Estimates, from a fitted model

Columns: ML-estimated formation enthalpy [eV per atom]; ML-estimated volume per atom [Å^3]
Th3Ga8, -0.54 21.3
Ag4UO5, -1.42 14.63
Pd5Th, -0.62 17.37
Zr2PuO6, -3.69 12.39
UScP, -1.02 20.4
Pu1.79HfAl1.21, -0.34 22.8
strontium plutonate, -3.45 15.48
Ac2Li3H5, -0.51 14.53